# Output of a DFT surrogate for materials that may not exist (not first-principles results)

ML-r2SCAN meta-GGA run on Sc4As3Se (space group R-3m, no. 166), (01-15) slab finished: E_vac − EF = 3.60 eV